Machine-learning estimates, not calculations

wurtzite AlN [P63mc], Ti replacing an Al atom beside Te on the N site
functional: estimated HSE06
remark: shallow levels aren't counted
transition level for +3/+2 relative to the VBM: 0.06 eV

monoclinic HfO2, Ag on Hf's site next to Lu on Hf's site
functional: ML-predicted HSE06
complex binding energy for total charge -4: -0.49 eV

bixbyite In2O3, Ca_In-H_i complex
functional: estimated HSE06
remark: shallow levels aren't counted
+1/0 transition level relative to the CBM (downward): 2.27 eV

α-quartz SiO2, F atom at an interstitial site next to a K interstitial
functional: surrogate HSE06
binding energy for all-neutral constituents: 6.95 eV

2H-WS2 [P63/mmc], Re substituting for W and Ge at a site normally held by W side by side
functional: ML-estimated HSE06
complex binding energy for total charge 0: 0.46 eV

Ga2O3 [C2/m], He interstitial [+2], β-phase
functional: ML-predicted HSE06
long-range migration barrier: 0.76 eV

monoclinic ZrO2, Al_Zr-Cu_i complex
functional: ML-estimated HSE06
remark: shallow levels aren't counted
transition level below conduction band (+2/+1): 4.44 eV

4H-SiC, O occupying one C site and Re on the Si sublattice on neighbouring sites
functional: ML-predicted HSE06
binding energy (positive if they attract) (O_C(0) + Re_Si(-2) → O_C–Re_Si(-2)): 2.13 eV

ZnO, interstitial Si atoms carrying total charge 0, wurtzite
functional: ML-r2SCAN
migration barrier: 0.98 eV

rutile GeO2 [P42/mnm], nearest-neighbour configuration of the Cl interstitial and Mg at a site normally held by Ge
functional: ML-HSE06
neutral binding energy: 4.74 eV

InP, interstitial vanadium diffusion, singly positive
functional: estimated HSE06
migration barrier: 1.03 eV

cuprite Cu2O, diffusing Pd interstitials carrying total charge +1
functional: ML-predicted r2SCAN
migration barrier: 0.61 eV